Please note that all values here are machine-learned estimates of the indicated method's results, not actual calculations or measurements. Some random noise has been added.

The value we adopt for the surrogate HSE06 neutral-pair binding energy (positive when the pair is more stable than its separate neutral parts) of SiGe containing one vanadium atom in place of a host Ge atom and O substituting for Si as nearest neighbours is 2.85 eV.
In the surrogate HSE06 description of Ge containing Pt at an interstitial site and Fe occupying one Ge site as nearest neighbours, the binding energy (energy released when two neutral defects form a neutral pair) is 1.3 eV.
We report the surrogate HSE06 stepwise interstitial binding energy for an interstitial W atom attached to a vacant site bordered by four B in substitutional positions in Si (Fd-3m) (remark: all defects neutral) as about 3.84 eV.
Note that the surrogate HSE06 pair binding strength (energy by which the neutral pair lies below its separate neutral constituents) for a substitutional Ru atom adjacent to Ge at a site normally held by Si in silicon is 0.3 eV.
For the pair dissociation energy (energy needed to split the neutral pair into isolated neutral defects) for the Ni-on-Si substitution adjacent to a substitutional Pt atom in Si (Fd-3m), the surrogate HSE06 value is 0.7 eV.
System: the 1NN complex of the O_Si substitutional defect with an extra Cu atom between lattice sites in SiGe; functional: surrogate HSE06; neutral complex binding energy: 2.02 eV.
For Mo at a site normally held by Ge in the first coordination shell of a substitutional B atom in Ge (remark: all defects neutral), the surrogate HSE06 defect-defect binding energy is 0.2 eV.
For an extra B atom between lattice sites bound to the vacancy-dopant cluster Al2V in Ge, the incremental binding energy (separate cluster and interstitial minus the combined complex, all neutral) at the surrogate HSE06 level of theory is about 5.2 eV.
Within the surrogate HSE06 approximation, the neutral binding energy (referenced to the two isolated neutral defects, positive if pairing is favoured) for a defect pair in SiGe, ordered as zinc blende (the real alloy is random) with one C atom in an interstitial position next to one Zr atom in place of a host Ge atom takes the value about 2.30 eV.
In surrogate HSE06, the pair binding strength (energy by which the neutral pair lies below its separate neutral constituents) associated with the 1NN complex of a substitutional Cd atom with the Au_Ge substitutional defect in germanium is 1.2 eV.
Result for the nearest-neighbour pair of C at an interstitial site and substitutional O on the Ge site in SiGe (F-43m) (remark: all defects neutral), surrogate HSE06 level, binding energy: 2.9 eV.
For the Pd_Si substitutional defect as a nearest neighbour of the Ru interstitial in SiGe, ordered as zinc blende (the real alloy is random), the binding energy (energy released when two neutral defects form a neutral pair) expected from surrogate HSE06 is about 2.08 eV.
In surrogate HSE06, the binding energy (neutral pair relative to its separate neutral parts, positive if bound) associated with the first-neighbour pair formed by substitutional In on the Si site and the Sc_Si substitutional defect in Si is 0.89 eV.
Our surrogate HSE06 estimate of the binding energy (neutral pair relative to its separate neutral parts, positive if bound) for Mn at an interstitial site and the Mn_i defect side by side in germanium is 2.53 eV.
Entry for a defect pair in SiGe, ordered as zinc blende (the real alloy is random) with Mg occupying one Si site next to substitutional Zn on the Ge site: surrogate HSE06 neutral-state binding energy = about 1.0 eV.
For reference, the surrogate HSE06 total complex binding energy (summed formation energies of the neutral constituents minus that of the neutral cluster) for a vacant site bordered by one Sn and three As in substitutional positions in Si (Fd-3m) is 5.8 eV.
Result for an extra Mo atom between lattice sites adjacent to a single Sr atom replacing Ge in Ge (Fd-3m), surrogate HSE06 level, neutral-state binding energy: 2.2 eV.
In this work, the neutral-pair binding energy for Ge (Fd-3m) with an extra Na atom between lattice sites sitting right next to a single Fe atom replacing Ge at the surrogate HSE06 level is about 1.2 eV.
